| compound | functional | remark | result |
|---|---|---|---|
| Pb0.5Sr0.5ZrO3/BiScO3 heterojunction (substrate: KTaO3(001)) | an ML model of a dielectric-dependent hybrid with spin–orbit coupling | this method failed a lab check | barrier height for holes going from Sr0.5Pb0.5ZrO3 to BiScO3 0.11 eV |
| PbSn0.25Hf0.75O3/BiYO3 heterojunction (substrate: YLuO3(001)) | an ML model of a dielectric-dependent hybrid with spin–orbit coupling | this method failed a lab check | barrier height for holes going from PbHf0.75Sn0.25O3 to BiYO3 -0.43 eV |